Approximate values from a learned model for real and hypothetical materials (not simulated directly):

Formula; Space group; Functional; Electron polaron binding [meV]
rhombohedral Li4TaSbH6Os2; R-3c; ML-r2SCAN meta-GGA; 39
Sc2B2CO4; Cmc21; ML-r2SCAN meta-GGA; 219
orthorhombic Sr2InGaO5; Cmc2_1; ML-r2SCAN meta-GGA; 97
Cu2ZnGeTe3Pt; Cm; ML-r2SCAN meta-GGA; 6